Properties predicted by machine learning for possibly hypothetical materials (not calculations).

compound & symmetry & case & theory & electron work function [eV] \\
\hline
Pt-Au-Zn compound Pt₂AuZn & P4/mmm, no. 123 & (001) surface & ML-r2SCAN meta-GGA & 5.1 \\
Hf-Mn-Ru-Rh compound Hf₄Mn₄RuRh & P2/c, no. 13 & (010) surface & ML-r2SCAN meta-GGA & 4.0 \\
Ca-In-Pd-Pt compound Ca₅In₄Pd₃Pt & Immm, no. 71 & (001) surface & ML-r2SCAN meta-GGA & 2.8 \\
hafnium chromium carbide (HfCr₂C₂) & P3̄m1, no. 164 & (101̄2) surface & ML-DFT (PBEsol) & 4.0 \\